ML-DFT-r2SCAN gives non-crystalline Al0.28Hf0.27Ta0.25Si0.2Ox (remark: a learned potential made the glass) an ε_s of 11.
ML-DFT-r2SCAN gives amorphous Ge24Te46S30 (remark: a learned potential made the glass) an ε_s of 16.
ML-DFT-r2SCAN predicts that amorphous Ge48S14Te38 (remark: a learned potential made the glass) has an ε_s of 29.
ML-DFT-r2SCAN gives non-crystalline Mg-Al-Ca-O-N (cation ratio Mg:Al:Ca = 46:46:8, N/(N+O) = 0.31) (remark: a learned potential made the glass) an ε_s of 10.
ML-DFT-r2SCAN gives non-crystalline Ta–Te (58 at.% Ta and 42 at.% Te) (remark: a learned potential made the glass) an ε_s of 20.
ML-DFT-r2SCAN gives amorphous Ni57Hf29Al14 oxide (remark: a learned potential made the glass) an ε_s of 15.
ML-DFT-r2SCAN predicts that non-crystalline Hf–Ge–Se (20 at.% Hf, 13 at.% Ge and 67 at.% Se) (remark: a learned potential made the glass) has an ε_s of 13.
ML-DFT-r2SCAN predicts that amorphous Si56Y23Cr11Ti10 oxide (remark: a learned potential made the glass) has an ε_s of 9.